ZnSe/GaP0.6875Sb0.3125 on GaAs(001)
functional: ML-HSE06+SOC
remark: this method failed a lab check
VBO (ZnSe relative to GaP0.6875Sb0.3125): -1.07 eV

Ge–Hg0.125Zn0.125Mg0.75S heterointerface grown on GaAs(001)
functional: ML-HSE06+SOC
remark: this method failed a lab check
VBO (Ge relative to Hg0.125Zn0.125Mg0.75S): 2.41 eV

In0.3125Ga0.6875P–Al0.1875Ga0.8125P0.5625Sb0.4375 heterointerface grown on AlAs0.4375P0.5625(001)
functional: ML-HSE06+SOC
remark: this method failed a lab check
VBO (In0.3125Ga0.6875P relative to Al0.1875Ga0.8125P0.5625Sb0.4375): -0.83 eV

Si0.78125Ge0.15625Sn0.0625–Zn0.4375Cd0.1875Mg0.375S heterointerface grown on Si0.5Ge0.5(110)
functional: ML-HSE06+SOC
remark: this method failed a lab check
VBO (Si0.78125Ge0.15625Sn0.0625 relative to Zn0.4375Cd0.1875Mg0.375S): 2.03 eV

Al0.75Ga0.25As–Si0.75Ge0.25 heterointerface grown on GaAs(110)
functional: ML-HSE06+SOC
remark: this method failed a lab check
VBO (Al0.75Ga0.25As relative to Si0.75Ge0.25): -0.51 eV

In0.9375Ga0.0625As–AlAs0.4375Sb0.5625 heterointerface grown on In0.875Al0.125As(110)
functional: ML-HSE06+SOC
remark: this method failed a lab check
VBO (In0.9375Ga0.0625As relative to AlAs0.4375Sb0.5625): 0.01 eV

AlAs0.625P0.375–Al0.0625Ga0.9375Sb heterointerface grown on AlAs0.5Sb0.5(001)
functional: ML-HSE06+SOC
remark: this method failed a lab check
VBO (AlAs0.625P0.375 relative to Al0.0625Ga0.9375Sb): -1.25 eV

Zn0.6875Cd0.3125Se–Zn0.125Mg0.875S0.3125Se0.6875 heterointerface grown on InP(110)
functional: ML-HSE06+SOC
remark: this method failed a lab check
VBO (Zn0.6875Cd0.3125Se relative to Zn0.125Mg0.875S0.3125Se0.6875): 0.87 eV

In0.5625Ga0.4375As/MgSe on InP(001)
functional: ML-HSE06+SOC
remark: this method failed a lab check
VBO (In0.5625Ga0.4375As relative to MgSe): 1.83 eV

InAs0.625P0.375–ZnSe heterointerface grown on InP0.8125Sb0.1875(001)
functional: ML-HSE06+SOC
remark: this method failed a lab check
VBO (InAs0.625P0.375 relative to ZnSe): 0.46 eV

AlP–In0.1875Al0.5625Ga0.25As heterointerface grown on GaAs(001)
functional: ML-HSE06+SOC
remark: this method failed a lab check
VBO (AlP relative to In0.1875Al0.5625Ga0.25As): -0.68 eV

Hg0.3125Cd0.25Mg0.4375S–Cd0.4375Mg0.5625S0.875Te0.125 heterointerface grown on Cd0.4375Mg0.5625S(001)
functional: ML-HSE06+SOC
remark: this method failed a lab check
VBO (Hg0.3125Cd0.25Mg0.4375S relative to Cd0.4375Mg0.5625S0.875Te0.125): -0.31 eV

InAs0.0625P0.9375–Al0.4375Ga0.5625As heterointerface grown on GaAs(001)
functional: ML-HSE06+SOC
remark: this method failed a lab check
VBO (InAs0.0625P0.9375 relative to Al0.4375Ga0.5625As): 0.00 eV

Zn0.6875Cd0.3125Se–Zn0.8125Mg0.1875Se heterointerface grown on InP(001)
functional: ML-HSE06+SOC
remark: this method failed a lab check
VBO (Zn0.6875Cd0.3125Se relative to Zn0.8125Mg0.1875Se): 0.09 eV

AlAs0.625Sb0.375–Al0.25Ga0.75As0.1875P0.5625Sb0.25 heterointerface grown on InP(110)
functional: ML-HSE06+SOC
remark: this method failed a lab check
VBO (AlAs0.625Sb0.375 relative to Al0.25Ga0.75As0.1875P0.5625Sb0.25): -0.20 eV

In0.75Al0.25As0.375Sb0.625–In0.25Al0.75Sb heterointerface grown on AlSb(001)
functional: ML-HSE06+SOC
remark: this method failed a lab check
VBO (In0.75Al0.25As0.375Sb0.625 relative to In0.25Al0.75Sb): 0.06 eV

Hg0.1875Mg0.8125S0.4375Se0.1875Te0.375/Zn0.3125Mg0.6875Se0.0625Te0.9375 on ZnTe(001)
functional: ML-HSE06+SOC
remark: this method failed a lab check
VBO (Hg0.1875Mg0.8125S0.4375Se0.1875Te0.375 relative to Zn0.3125Mg0.6875Se0.0625Te0.9375): -0.46 eV

In0.1875Al0.8125As0.3125Sb0.6875–GaSb heterointerface grown on GaSb(001)
functional: ML-HSE06+SOC
remark: this method failed a lab check
VBO (In0.1875Al0.8125As0.3125Sb0.6875 relative to GaSb): -0.50 eV

InSb–Zn0.625Cd0.375S0.0625Se0.625Te0.3125 heterointerface grown on InSb(110)
functional: ML-HSE06+SOC
remark: this method failed a lab check
VBO (InSb relative to Zn0.625Cd0.375S0.0625Se0.625Te0.3125): 0.70 eV

In0.1875Ga0.8125As0.3125Sb0.6875–InAs0.0625P0.6875Sb0.25 heterointerface grown on InAs(001)
functional: ML-HSE06+SOC
remark: this method failed a lab check
VBO (In0.1875Ga0.8125As0.3125Sb0.6875 relative to InAs0.0625P0.6875Sb0.25): 0.43 eV

Al0.6875Ga0.3125P0.625Sb0.375–In0.4375Al0.4375Ga0.125As heterointerface grown on InP(001)
functional: ML-HSE06+SOC
remark: this method failed a lab check
VBO (Al0.6875Ga0.3125P0.625Sb0.375 relative to In0.4375Al0.4375Ga0.125As): 0.25 eV

AlAs/In0.3125Al0.6875As0.1875P0.8125 on In0.25Al0.75As(001)
functional: ML-HSE06+SOC
remark: this method failed a lab check
VBO (AlAs relative to In0.3125Al0.6875As0.1875P0.8125): 0.12 eV

InAs/In0.1875Al0.625Ga0.1875As0.4375Sb0.5625 on GaSb(110)
functional: ML-HSE06+SOC
remark: this method failed a lab check
VBO (InAs relative to In0.1875Al0.625Ga0.1875As0.4375Sb0.5625): -0.19 eV

In0.75Al0.25As/In0.875Al0.125P on InP(001)
functional: ML-HSE06+SOC
remark: this method failed a lab check
VBO (In0.75Al0.25As relative to In0.875Al0.125P): 0.42 eV

In0.6875Al0.3125As/Al0.375Ga0.625Sb on AlAs0.375Sb0.625(001)
functional: ML-HSE06+SOC
remark: this method failed a lab check
VBO (In0.6875Al0.3125As relative to Al0.375Ga0.625Sb): -0.74 eV

Zn0.25Cd0.75S–Zn0.25Cd0.375Mg0.375S heterointerface grown on Ge(110)
functional: ML-HSE06+SOC
remark: this method failed a lab check
VBO (Zn0.25Cd0.75S relative to Zn0.25Cd0.375Mg0.375S): 0.37 eV

InAs0.0625P0.9375/In0.0625Al0.9375As0.5625Sb0.4375 on GaSb(001)
functional: ML-HSE06+SOC
remark: this method failed a lab check
VBO (InAs0.0625P0.9375 relative to In0.0625Al0.9375As0.5625Sb0.4375): -0.26 eV

In0.125Al0.3125Ga0.5625As/Si0.59375Ge0.40625 on Ge(110)
functional: ML-HSE06+SOC
remark: this method failed a lab check
VBO (In0.125Al0.3125Ga0.5625As relative to Si0.59375Ge0.40625): -0.29 eV

Si0.84375Ge0.09375Sn0.0625–Si0.8125Ge0.1875 heterointerface grown on Si0.75Ge0.25(110)
functional: ML-HSE06+SOC
remark: this method failed a lab check
VBO (Si0.84375Ge0.09375Sn0.0625 relative to Si0.8125Ge0.1875): 0.15 eV

GaAs0.875Sb0.125–AlAs0.875Sb0.125 heterointerface grown on In0.5Al0.5As0.5625P0.4375(001)
functional: ML-HSE06+SOC
remark: this method failed a lab check
VBO (GaAs0.875Sb0.125 relative to AlAs0.875Sb0.125): 0.53 eV

In0.0625Al0.125Ga0.8125As0.3125Sb0.6875/Al0.625Ga0.375Sb on InAs(001)
functional: ML-HSE06+SOC
remark: this method failed a lab check
VBO (In0.0625Al0.125Ga0.8125As0.3125Sb0.6875 relative to Al0.625Ga0.375Sb): 0.12 eV

GaAs0.0625Sb0.9375/In0.6875Al0.3125As on InAs(001)
functional: ML-HSE06+SOC
remark: this method failed a lab check
VBO (GaAs0.0625Sb0.9375 relative to In0.6875Al0.3125As): 0.64 eV